# Machine-learning estimates for known or invented materials (not simulated directly)

crystal; theory; remark; gate electrode EWF [eV]
interface between crystalline W₃YC₄ and a-ZrO₂, with 4.5 O/nm² at the interface; ML-DFT (r2SCAN); "a learned potential made the glass; this method failed a lab check"; 3.8